ML-r²SCAN predicts that K3Hg2 in P-1 has a formation energy from the elements of -0.19 eV/atom.